Rough figures, taken from calculations and perturbed at random.

The value we adopt for the approximate DFT-HSE06 interface segregation energy with respect to a bulk-like site in GaP of F as an interstitial at the interface of GaP on Si(001) (1.69×10¹⁴ per cm²) is about -0.69 eV.
The entry for C in place of Ge or Si at the interface of Si0.5Ge0.5 on Ge(001) (1.55×10¹⁴ per cm²) (remark: the alloy is an ordered stand-in) records the approximate DFT-r2SCAN interface segregation energy with respect to a bulk-like site in Si0.5Ge0.5 as about -0.06 eV.
Going by approximate DFT-HSE06, the segregation energy from bulk Ge for substitutional N on the Ge site at the GaAs/Ge(110) interface (impurity sheet density 1.46×10¹⁴ cm⁻²) should be about -0.32 eV.
System: Al- or Ga-site Sc at the Al0.25Ga0.75N-on-GaN(0001) interface (impurity sheet density 2.85×10¹⁴ cm⁻²); functional: approximate DFT-r2SCAN; interface segregation energy with respect to a bulk-like site in Al0.25Ga0.75N: -0.04 eV.
Approximate DFT-HSE06 | substitutional Mn on the Ga site at the InAs/GaSb(001) interface (impurity sheet density 1.33×10¹⁴ cm⁻²) | interface segregation energy with respect to a bulk-like site in GaSb | 0.02 eV
Approximate DFT-r2SCAN puts the interface segregation energy with respect to a bulk-like site in In0.5Ga0.5P for magnesium incorporated on aluminum, gallium or indium sites at the interface between In0.5Al0.5P and the In0.5Ga0.5P(001) substrate (impurity sheet density 0.78×10¹⁴ cm⁻²) at 0.08 eV.
The approximate DFT-r2SCAN segregation energy from bulk Ge for a substitutional C impurity (Ge or Si site) at the Ge-on-Si(110) interface (impurity sheet density 1.59×10¹⁴ cm⁻²) is -0.35 eV.
Q: What is the approximate DFT-HSE06 segregation energy from bulk Si for the F interstitial at the interface between GaP and the Si(001) substrate (impurity sheet density 1.69×10¹⁴ cm⁻²)? A: -0.3 eV.
Turning to substitutional S on Ge or Si sites at the Si0.75Ge0.25/Si(110) interface (impurity sheet density 1.19×10¹⁴ cm⁻²) (remark: the alloy is an ordered stand-in), the approximate DFT-HSE06 interface segregation energy with respect to a bulk-like site in Si0.75Ge0.25 amounts to about 0.05 eV.
Question: For O as an interstitial at the interface of GaAs on Ge(001) (0.78×10¹⁴ per cm²) (remark: a nearly equal site gives another shift), what is the interface segregation energy with respect to a bulk-like site in GaAs in approximate DFT-r2SCAN? Answer: -0.48 eV.
The approximate DFT-r2SCAN result for the segregation energy from bulk Ge of Tl in place of Ge at the interface of GaAs on Ge(001) (0.78×10¹⁴ per cm²) is about -0.6 eV.
The table lists the approximate DFT-HSE06 interface segregation energy with respect to a bulk-like site in GaAs for interstitial H at the Al0.5Ga0.5As/GaAs(001) interface (impurity sheet density 1.56×10¹⁴ cm⁻²) as -0.07 eV.
For Ga- or In-site Sc at the In0.5Ga0.5P-on-GaAs(001) interface (impurity sheet density 0.78×10¹⁴ cm⁻²), the interface segregation energy with respect to a bulk-like site in GaAs expected from approximate DFT-r2SCAN is -0.37 eV.
Note on interstitial Cl at the Al0.25Ga0.75N/GaN(0001) interface (impurity sheet density 2.85×10¹⁴ cm⁻²) (remark: a nearly equal site gives another shift): interface segregation energy with respect to a bulk-like site in GaN with approximate DFT-r2SCAN is about -0.08 eV.
For iron incorporated on aluminum, gallium or indium sites at the interface between In0.5Al0.5As and the In0.5Ga0.5As(001) substrate (impurity sheet density 1.44×10¹⁴ cm⁻²), approximate DFT-r2SCAN gives the interface segregation energy with respect to a bulk-like site in In0.5Ga0.5As as about 0.0 eV.
In the case of a substitutional Ga impurity (Ge or Si site) at the Ge-on-Si(111) interface (impurity sheet density 1.95×10¹⁴ cm⁻²), the segregation energy from bulk Ge from approximate DFT-HSE06 is 0.1 eV.
